We used a machine-learned model to estimate what the named method would give for every value below; these are not calculations or measurements. Some random noise has been added.

For the total neutral-cluster binding energy for a vacancy with three Sn and one Te on neighbouring lattice sites in Si, the estimated HSE06 value is 4.8 eV.
Applied to the Sc_Si substitutional defect and the Ge-on-Si substitution on neighbouring sites in silicon, estimated HSE06 gives the association energy (energy released on pairing, with all species neutral) as 0.3 eV.
Evaluating the binding energy (drop in energy from two distant neutral defects to one neutral pair) for interstitial Mo and one Fe atom in place of a host Si atom on neighbouring sites in silicon with estimated HSE06 gives 2.1 eV.
For germanium containing Fe at an interstitial site and Mo at an interstitial site as nearest neighbours, the estimated HSE06 neutral complex binding energy is 1.5 eV.
Next is an extra Mo atom between lattice sites bound to the vacancy-centred Sb3V cluster in Si (Fd-3m), where estimated HSE06 puts the trap binding energy (last interstitial only, all species neutral, positive if trapped) at 2.06 eV.
